Estimated by a model fitted to DFT

surrogate HSE run on cubic SiC (space group F-43m, No. 216), Si-vacancy-assisted migration of Si-site Cu, 3C, +1 charge state finished: migration barrier = 4.69 eV